Machine-learning estimates, not calculations

[surrogate HSE06] wurtzite AlN, bromine in place of one nitrogen atom paired with scandium replacing an aluminum atom (remark: shallow levels aren't counted): energy of the +2/+1 transition above the valence band top = 4.2 eV
[surrogate HSE06] monoclinic HfO2 [P21/c], As atom occupying a Hf site paired with Si replacing a Hf atom (remark: shallow levels aren't counted): -1/-3 charge-state transition energy above the VBM = 4.8 eV
[ML-HSE06] A-La2O3, complex of Ge at a site normally held by La and the Cu interstitial at nearest-neighbour separation (remark: shallow levels aren't counted): ε(0/-2) referenced to the valence band edge = 4.23 eV
[ML-estimated HSE06] zircon, ZrSiO4, Hf_Zr-Ti_Si complex (remark: shallow levels aren't counted): transition level above valence band (+1/0) = 0.15 eV
[surrogate HSE06] α-Al2O3, In on Al's site next to K on Al's site (remark: shallow levels aren't counted): transition level above valence band (-1/-2) = 2.02 eV
[surrogate HSE06] bixbyite In2O3, Ni at a site normally held by In next to S occupying one O site (remark: shallow levels aren't counted): transition level above valence band (+1/-1) = 2.16 eV
[ML-predicted HSE06] cuprite Cu2O, nearest-neighbor pair of Li at a Cu site and a Ge atom occupying a Cu site (remark: shallow levels aren't counted): ε(0/-1) referenced to the valence band edge = 1.91 eV
[surrogate HSE06] diamond, H_i defect and an extra Li atom between lattice sites side by side (remark: shallow levels aren't counted): thermodynamic +1/0 level above the valence band = 1.86 eV
[surrogate HSE06] InGaZnO4 [P2/m], W_In-Zr_In complex, an ordered alloy (remark: shallow levels aren't counted): thermodynamic charge transition level (+4/+3) from the valence band = 1.85 eV
[estimated HSE06] zinc-blende GaAs [F-43m], nearest-neighbour pair of a vacancy on the Ga sublattice and an interstitial Cr atom (remark: shallow levels aren't counted): thermodynamic 0/-1 level above the valence band = 0.19 eV
[surrogate HSE06] orthorhombic Si2N2O, Li on Si's site next to interstitial Fe (remark: shallow levels aren't counted): ε(-2/-3) − E_V = 5.94 eV
[ML-estimated HSE06] GaSb-I, Li_i defect directly beside one Mo atom in place of a host Ga atom (remark: shallow levels aren't counted): +1/0 charge-state transition energy above the VBM = 0.35 eV